Surrogate-model predictions for known or invented materials (not first-principles results)

P63/mmc Be(0001) on Fm-3m RbF(100) was studied in ML-r²SCAN+rVV10 (remark: this method failed a lab check), where its ideal work of separation equals 0.24 J m⁻². orthorhombic Cd(NH2)Cl [Pmma] (T = 300 K) was studied in ML-r²SCAN+rVV10, where its lattice thermal conductivity κl in the absence of isotopic disorder equals 2.62 W m-1 K-1. Within ML-r²SCAN and HSE06, monoclinic Gd8MnGa7O24 [P21/c] is found to have an ε(0) of 20.2. orthorhombic Cu3PSe2S2 [Pmn21] was studied in ML-r²SCAN+rVV10, where its rigidity modulus equals 34.7 GPa.